orthorhombic intermetallic MoCoNi2 (Amm2)
functional: ML-r²SCAN
free-carrier plasma frequency: 2.7 eV

CuPtSbSe3 (P212121)
functional: ML-r²SCAN
predicted E_gap: 0.5 eV

cubic samarium manganese oxide (SmMn7O12) (Im-3)
functional: ML-r2SCAN+U
free-carrier plasma frequency: 2.7 eV

monoclinic strontium platinum nitride (Sr6PtN) (C2/m)
functional: ML-r2SCAN+rVV10
free-carrier plasma frequency: 2.3 eV

monoclinic Si2H3KS3 (P21/c)
functional: ML-r2SCAN+rVV10
remark: without LO-TO splitting
highest Γ-point phonon frequency: 2046 cm⁻¹

orthorhombic barium mercury sulfide (Ba3HgS4) (Pmn21)
functional: ML-r²SCAN
remark: without LO-TO splitting
highest Γ-point phonon frequency: 273 cm⁻¹

monoclinic Co2GeTe5 (P21/c)
functional: ML-r2SCAN+rVV10
free-carrier plasma frequency: 1.3 eV

monoclinic silver cobalt fluoride (Ag2CoF8) (P21/c)
functional: ML-HSE06
predicted E_gap: 2.2 eV

rhombohedral terbium nickel iodide (Tb7NiI12) (R-3)
functional: ML-r²SCAN
bulk modulus K: 20 GPa

non-crystalline titanium barium niobium gallium oxide (Ba/(Ti+Ba+Nb+Ga) = 0.27, Nb/(Ti+Ba+Nb+Ga) = 0.14, Ga/(Ti+Ba+Nb+Ga) = 0.04)
functional: ML-r2SCAN with HSE06's shift
remark: a learned potential made the glass; this method failed a lab check
predicted optical band gap (Tauc): 4.4 eV

orthorhombic Na5BO4 (I222), (001) slab
functional: ML-r²SCAN
surface energy per unit area: 0.5 J/m²

CsNa3Te2 (Pmc21)
functional: ML-r2SCAN+rVV10
enthalpy of formation: -1.2 eV per atom

trigonal In3H7S (P3m1)
functional: ML-r2SCAN+rVV10
hole effective mass m_p*: 1.6 m0

cubic TaSi4N7 (F-43m)
functional: ML-r²SCAN
electron band mass: 0.6 m0

monoclinic cesium strontium cadmium bromide (Cs2SrCdBr6) (P21/c), (010) slab
functional: ML-r2SCAN+rVV10
IP: 6.8 eV

Ag(001) deposited on Zr-terminated orthorhombic perovskite-structured CaZrO3(010)
functional: ML-r2SCAN+rVV10 with HSE06 band edges
n-type Schottky barrier: 2.2 eV

MgSnGa2 (Cmcm), (001) surface
functional: ML-r²SCAN
surface energy per unit area: 0.5 J/m²

titanium in palladium at 550 K
functional: ML-r²SCAN
free energy of grain boundary segregation: 0.0 eV

In3Ir(BO3)4 (P-1)
functional: ML-r²SCAN
hole effective mass m_p*: 7 m0

Cs2KGaF6 (R3m)
functional: ML-r²SCAN
mean κ_lat at 300 K with no phonon–isotope scattering (r2SCAN phonon BTE): 0.9 W m-1 K-1

monoclinic LaVO4, (112) slab
functional: ML-r²SCAN
surface energy per unit area: 0.6 J/m²

non-crystalline zirconium aluminum lead oxide (Al/(Zr+Al+Pb) = 0.41, Pb/(Zr+Al+Pb) = 0.04)
functional: ML-r2SCAN+rVV10
remark: a learned potential made the glass
formation energy per atom: -3.4 eV per atom

SiNi9S8 (R32)
functional: ML-r²SCAN
room-temperature resistivity: 41 μΩ·cm

P-6m2 WN(10-10) on Fm-3m Rb2O(111)
functional: ML-r2SCAN+rVV10
remark: this method failed a lab check
work of separation W_sep: 0.6 J/m²

Ni(001) deposited on lithium niobate-structured LiTaO3(11−20)
functional: ML-r2SCAN+rVV10 with HSE06 band edges
n-type Schottky barrier: 1.5 eV

rhombohedral Ca2SeI2 (R-3m)
functional: ML-r2SCAN+rVV10
bulk modulus K: 20 GPa

Fm-3m PtSn2(111) on R-3m KLaS2(0001), fit 2
functional: ML-r2SCAN+rVV10
remark: this method failed a lab check
work of separation W_sep: 0.3 J/m²

trigonal Sc5Hf6B10C6 (P-3m1)
functional: ML-r²SCAN
orientation-averaged linear expansion coefficient α(300 K): 6 ppm/K

orthorhombic NH4Cd2BrF4 (Pnma)
functional: ML-r2SCAN+rVV10
bulk modulus K: 49 GPa

β-Al0.75In0.5Ga0.75O3/β-AlGaO3, (−201) orientation, at the in-plane lattice constant of β-Al1.5Ga0.5O3
functional: an ML model of a dielectric-dependent hybrid with spin–orbit coupling
remark: this method failed a lab check
band offset VBM(β-Al0.75In0.5Ga0.75O3) − VBM(β-AlGaO3): 0.6 eV

trigonal Mo3Te4Se2 (P3m1)
functional: ML-r²SCAN
high-frequency dielectric constant ε_∞ (r2SCAN): 14

La8Al3Pd9Au6 (P63/mmc)
functional: ML-r²SCAN
enthalpy of formation: -0.9 eV per atom